Predictions of a model fitted to DFT for possibly hypothetical materials.

sodium(110)/strontium molybdate (001) (scheelite structure)
functional: ML-r2SCAN+rVV10 with HSE06 band edges
electron barrier: 0.31 eV

zinc(0001)/Sr-terminated strontium zirconate (101) (orthorhombic perovskite structure)
functional: ML-r2SCAN+rVV10 with HSE06 band edges
electron barrier: 1.76 eV

CuZn(110)/strontium hafnate (001) (orthorhombic perovskite structure)
functional: ML-r2SCAN+rVV10 with HSE06 band edges
electron barrier: 2.17 eV

scandium(0001)/thorium dioxide (111) (fluorite structure)
functional: ML-r2SCAN+rVV10 with HSE06 band edges
electron barrier: 1.27 eV

molybdenum(110)/Pb-terminated lead titanate (100) (tetragonal perovskite structure)
functional: ML-r2SCAN+rVV10 with HSE06 band edges
electron barrier: 0.69 eV

cobalt aluminide (110)/titanium dioxide (001) (anatase structure)
functional: ML-r2SCAN+rVV10 with HSE06 band edges
electron barrier: 0.17 eV

Nb(110) on Pb-ended PbTiO3(100) (tetragonal perovskite structure)
functional: ML-r2SCAN+rVV10 with HSE06 band edges
electron barrier: 0.56 eV

silver(001)/lead(II) oxide (001) (litharge structure)
functional: ML-r2SCAN+rVV10 with HSE06 band edges
electron barrier: 0.63 eV

Pt3Sn(111)/gallium oxide (100) (β-gallia structure)
functional: ML-r2SCAN+rVV10 with HSE06 band edges
electron barrier: 1.05 eV

platinum(111)/potassium magnesium fluoride (110) (cubic perovskite structure)
functional: ML-r2SCAN+rVV10 with HSE06 band edges
electron barrier: 4.47 eV

tungsten(110)/tin dioxide (100) (rutile structure)
functional: ML-r2SCAN+rVV10 with HSE06 band edges
electron barrier: -0.46 eV

rhodium(001)/zirconia(−111) (baddeleyite structure)
functional: ML-r2SCAN+rVV10 with HSE06 band edges
electron barrier: 2.03 eV